1. trigonal K3MoO8P2 (space group P-3m1): ML-r2SCAN+U v_l 5.90 km/s